Bi3 Ni6 Si13 (Immm)
functional: ML-r²SCAN
stiffness coefficient c12: 85 GPa